Estimates, from a fitted model

ML-estimated highest optical phonon frequency [cm⁻¹]
VNaOF4 | 976
CuTiO3 | 778
NdGa3Y4O12 | 721
Sr2Fe0.95Ni0.05TeO6 | 760
PrFe0.95Ru0.05AsO | 464
Pb2ErCeS7 | 387
Fe4Ga3YH2O13 | 1237
TeRu2O6 | 772
LuH3O3 | 3777
Zn0.8347Co0.1473Cr2.006Al0.004O4 | 688
Cr3O2 | 520
BrNb3S6 | 438
WHoO4I | 907
Sr2SiSe4 | 431
CrCu3S6 | 456
Rb2CsIn0.99Sm0.01F6 (Fm-3m) | 490